Surrogate-model predictions

{"compound": "NaH(100) (Fm-3m) with a Zr2InN(0001) (P6_3/mmc) overlayer", "method": "surrogate r²SCAN+rVV10", "remark": "this method failed a lab check: work of separation", "work of separation [J/m²]": 0.9}
{"compound": "P-62m Pt2Ge(10-11) on Ccce AuSn4(110)", "method": "surrogate r²SCAN+rVV10", "work of separation [J/m²]": 2.36}
{"compound": "Ni3B(010) (Pnma) with a CuTe(001) (Pmmn) overlayer", "method": "surrogate r²SCAN+rVV10", "work of separation [J/m²]": 1.84}
{"compound": "LiPd(10-10) (P-6m2) with a ZrTe5(010) (Cmcm) overlayer", "method": "surrogate r²SCAN+rVV10", "work of separation [J/m²]": 1.36}
{"compound": "SnF3(100) (Fm-3m) with an YSb(100) (Fm-3m) overlayer", "method": "surrogate r²SCAN+rVV10", "remark": "this method failed a lab check: work of separation", "work of separation [J/m²]": 0.76}
{"compound": "Ga(001) (Cmce) with a HoTl(110) (Pm-3m) overlayer", "method": "surrogate r²SCAN+rVV10", "work of separation [J/m²]": 1.9}
{"compound": "Pm-3m MgAg(100) on Pm-3m TmIn3(100)", "method": "surrogate r²SCAN+rVV10", "work of separation [J/m²]": 2.08}
{"compound": "Fd-3m LaRh2(100) on Fm-3m Pt(111)", "method": "surrogate r²SCAN+rVV10", "work of separation [J/m²]": 3.75}
{"compound": "Zr(0001)/ZrN(110) interface", "method": "surrogate r²SCAN+rVV10", "remark": "this method has passed no lab check, and failed one on pairs that react", "work of separation [J/m²]": 3.93}
{"compound": "Fd-3m LaPt2(111) on Fd-3m ZrW2(111)", "method": "surrogate r²SCAN+rVV10", "work of separation [J/m²]": 4.65}
{"compound": "TiSi2(010) (Cmcm) with a Zr2Si(101) (I4/mcm) overlayer", "method": "surrogate r²SCAN+rVV10", "work of separation [J/m²]": 3.34}
{"compound": "MoS2(0001) (P6_3/mmc) with a PbTiO3(100) (P4mm) overlayer", "method": "surrogate r²SCAN+rVV10", "work of separation [J/m²]": 0.64}
{"compound": "Ir(001) on Zr-ended Zr2SnC(0001) (211 MAX structure)", "method": "surrogate r²SCAN+rVV10", "remark": "this method has passed no lab check, and failed one on pairs that react", "work of separation [J/m²]": 6.03}
{"compound": "TlInS2(0001) (P6_3/mmc) with a Sc2C(0001) (P-3m1) overlayer", "method": "surrogate r²SCAN+rVV10", "remark": "this method failed a lab check: work of separation", "work of separation [J/m²]": 0.75}
{"compound": "Be(0001)/SrVO3(110) interface", "method": "surrogate r²SCAN+rVV10", "remark": "this method has passed no lab check, and failed one on pairs that react", "work of separation [J/m²]": 1.78}
{"compound": "TiSe(10-10) (P6_3/mmc) with a Mo(110) (Im-3m) overlayer", "method": "surrogate r²SCAN+rVV10", "work of separation [J/m²]": 2.68}